Output of a DFT surrogate for known or invented materials

At the ML-r²SCAN+rVV10 with HSE06 band edges level, antifluorite-structured Li2O(110) covered by Fe(110) shows a barrier height Φ_Bn of 3.1 eV.
At the ML-r²SCAN level, rhombohedral Ba3Si7B2 (No. 166) shows a plasma energy of 3.3 eV.
According to ML-HSE06 + spin-orbit coupling, AlAs0.125P0.875/Al0.25Ga0.75As0.75Sb0.25 on GaAs(001) (remark: this method failed a lab check) has a conduction-band offset (Al0.25Ga0.75As0.75Sb0.25 minus AlAs0.125P0.875) of 0.6 eV.
At the ML-r²SCAN level, ScAsO4 (I41/amd) shows a r2SCAN-BTE orientationally averaged lattice thermal conductivity at 300 K in the isotopically pure limit of 10 W m⁻¹ K⁻¹.
According to ML-r²SCAN+rVV10 with HSE06 band edges, the WP2(010)/GeS(001) contact (remark: this method failed a lab check) has a barrier height Φ_Bn of 1.1 eV.
According to ML-r²SCAN with HSE06 band edges, ZrGe on CdSe(0001) (remark: this method failed a lab check) has a barrier height Φ_Bn of -0.4 eV.
According to ML-HSEsol, triclinic Ca2Cd5Te3SeO3 (No. 1) has a high-frequency dielectric constant of 6.1.
At the ML-PBEsol + spin-orbit coupling level, La3BSb (Pm-3m) shows a bulk resistivity at room temperature of 82 μΩ cm.
At the ML-r²SCAN+rVV10 level, a-SiO2-P2O5-BaO (molar ratio 79.1:16.3:4.7) (remark: a learned potential made the glass) shows a density of 2.4 g/cm³.
According to ML-r²SCAN, the crystalline Ru3Mg/a-HfSiO4 interface (remark: a learned potential made the glass; this method failed a lab check) has a WF_eff of 4.4 eV.
At the ML-r²SCAN level, monoclinic La6N2Se3O (No. 12) shows a plasma energy of 2.7 eV.
According to ML-r²SCAN, cubic Hf6Rh7Al16 (No. 225) has a bulk resistivity at room temperature of 84 μΩ cm.
At the ML-r²SCAN level, amorphous Al48Fe35Cu17 alloy (remark: a learned potential made the glass) shows a formation energy relative to the pure elements of 0.0 eV per atom.
At the ML-RPBE level, the (010) surface of Si2IrO6 (Cmmm) shows a RPBE-calculated chlorine adsorption energy ΔE_Cl* of 0.7 eV.
At the ML-r²SCAN level, the (11-23) facet of rhombohedral C3Ru4Si (No. 166) shows a surface energy γ of 1.8 J/m2.
At the ML-r²SCAN level, the (1 0 3) facet of tetragonal LiMg2InTe4 (No. 82) shows a surface energy γ of 0.4 J/m2.
According to ML-HSE06, triclinic C16H13FO3 (No. 2) has an estimated E_gap of 3.7 eV.
At the ML-GW (G0W0@r²SCAN) level, rhombohedral AgZn2PSe (No. 160) shows an estimated E_gap of 1.2 eV.
According to ML-r²SCAN+rVV10, the dilute limit of Mo doping in rhombohedral Bi (elemental bismuth) (No. 166) has an enthalpy of solution from the pure element of 3.2 eV.
At the ML-r²SCAN+rVV10 level, orthorhombic RbAg2Cl3 (No. 71) shows a hole effective mass of 1.0 m_0.
According to ML-HSE06, orthorhombic Lu2SeS2 (No. 70) has a high-frequency dielectric constant of 5.8.
At the ML-r²SCAN level, a neutral missing sulfur atom (VS) in rhombohedral CeMo6S8 (No. 148) (S-rich conditions) shows a formation enthalpy of 3.3 eV.
According to ML-r²SCAN, CaScGa (P4/nmm) has a plasma energy of 0.8 eV.
According to ML-r²SCAN, cubic Yb6Cu22Al (No. 225) has a shear modulus of 40 GPa.
According to ML-HSE06 + spin-orbit coupling, the In0.5Ga0.5As0.5625P0.4375–InP heterointerface grown on GaAs(001) (remark: this method failed a lab check) has a conduction-band offset (InP minus In0.5Ga0.5As0.5625P0.4375) of 0.0 eV.
According to ML-r²SCAN, amorphous W52B36Ta12 alloy (remark: a learned potential made the glass) has a formation energy relative to the pure elements of 0.0 eV per atom.
At the ML-r²SCAN level, the (0 0 1) facet of orthorhombic SrAg (No. 62) shows a work function φ of 2.6 eV.
According to ML-HSE06, SFe(NO)(CN)5 (P3) has an estimated E_gap of 4.1 eV.
According to ML-r²SCAN, amorphous B61Sc39 oxide (remark: a learned potential made the glass) has a DC dielectric constant of 9.
At the ML-r²SCAN with HSE06's shift level, amorphous Ge31Sb25S18Se26 (remark: a learned potential made the glass; this method failed a lab check) shows an estimated Tauc band gap of 0.7 eV.
According to ML-r²SCAN, a neutral V vacancy in Pd3V2S8 (Pbam) (V-rich) has a formation enthalpy of 5.5 eV.
According to ML-r²SCAN+rVV10, NaH(100)/Ba3As2O8(01-12) (remark: this method failed a lab check) has a separation work of 0.5 J/m2.